This document contains no calculations or measurements, only machine-learned estimates of what each named method would give. Some random noise has been added.

Property: segregation energy; system: the Sb_Si substitutional defect at the interface that silicon(100) forms with gadolinium (hcp) (remark: an idealized interface); ML-r2SCAN value: -1.2 eV.
We report the ML-r2SCAN energy of segregation (dopant at the optimal interface site minus dopant in the semiconductor) for an extra B atom between lattice sites at the niobium-germanium/silicon(111) interface (remark: an idealized interface) as -3.4 eV.
For the silver/silicon(110) interface with a single Pd interstitial (remark: an idealized interface), the interfacial segregation energy (energy at the preferred interface site, taking the semiconductor interior as zero) expected from ML-r2SCAN is -1.65 eV.
The dopant segregation energy that ML-r2SCAN assigns to C at an interstitial site at the interface of silicon(110) with an overlayer of TiIr (relaxed from COD 1523519) (remark: an idealized interface) is -2.93 eV.
[ML-r2SCAN] The dopant segregation energy (best interface site relative to the semiconductor interior, negative if the interface is preferred) for an extra Au atom between lattice sites at the boundary between SiGe(100) and a film of zinc (remark: an idealized interface) is -3.21 eV.
At the ML-r2SCAN level, the interface segregation energy (lowest-energy interface site minus semiconductor bulk site) for a single Mn interstitial at the plane of contact between niobium and SiGe(110) (remark: an idealized interface) is -2.42 eV.
Within the ML-r2SCAN approximation, the dopant segregation energy (positive if the dopant prefers the semiconductor interior to every interface site) for an interface between a-Dy₀.₉Si₀.₁O₁.₅₅ and SiGe(100) containing the Mo_i defect (remark: an idealized interface; a learned potential made the glass) takes the value about -3.1 eV.
Next is the Zn interstitial at an interface site in the TaIr₃/silicon(110) stack (remark: an idealized interface), where ML-r2SCAN puts the segregation energy (best interface site versus semiconductor bulk, negative values favour pile-up) at -2.28 eV.
In ML-r2SCAN, the segregation energy per dopant atom associated with N at an interstitial site at the interface of silicon(100) with an overlayer of Pt₃Sn (remark: an idealized interface) is about -2.90 eV.
Evaluating the interfacial dopant segregation energy for a single Ta interstitial at the junction of a-Zr₀.₉Al₀.₁O₁.₉₅ and silicon(100) (remark: an idealized interface; a learned potential made the glass) with ML-r2SCAN gives -0.11 eV.
With exchange and correlation described by ML-r2SCAN, the segregation energy (energy change on moving the dopant from inside the semiconductor to its most stable interface site) for interstitial Cr at an interface site in the ScNi₂Ga (relaxed from COD 1523490)/silicon(100) stack (remark: an idealized interface) is about -1.8 eV.
